Surrogate-model predictions for possibly hypothetical materials (not first-principles results)

ML-DFT-HSE06 gives LaBO3 [R-3] an optical permittivity ε_opt of 3.33. ML-DFT-r2SCAN gives B2 F1 La1 O4 [Pbca, no. 61] an optical permittivity ε_opt of 2.93.